Estimated by a model fitted to DFT

When a complex of K on the Sc site and an O_i interstitial in cubic Sc2O3 is calculated with ML-estimated HSE06 (remark: shallow levels aren't counted), the -2/-4 level below the conduction band minimum is 2.77 eV.